# Estimates from a network trained on simulations for materials that may not exist

Mg₃SnO (Pm3̄m), V_Mg center / ML-r2SCAN with HSE06 band edges (remark: further charges may be stable) / transition level above valence band (0/-1): 0.00 eV
Rh₂Si/GaN (0001̄) contact / ML-r2SCAN / interface energy: 1.81 J/m²
Co3Rh on amorphous Al2O3 with 4.5 O/nm² between them / ML-r2SCAN (remark: a learned potential made the glass; this method failed a lab check) / effective work function: 5.46 eV
largely disordered NiTa/amorphous HfO₂ stack, interfacial oxygen 2 nm⁻² / ML-r2SCAN (remark: a learned potential made the glass; this method failed a lab check) / effective work function: 4.03 eV
LiBe₄BN₄(021) slab (Pmmn) / ML-r2SCAN / surface energy: 0.97 J/m²
NbRh/AlGaSb₂ (001) contact / ML-r2SCAN / interface energy: 0.33 J/m²
BaTiO₃ (R3m), N_O center, growth conditions giving the lowest defect formation energy / ML-r2SCAN with HSE06 band edges (remark: further charges may be stable) / formation energy with Fermi level in mid gap: 1.78 eV
Ti2GeH6W3N12 (Pm), neutral N vacancy, N-rich / ML-r2SCAN / defect formation energy: 0.92 eV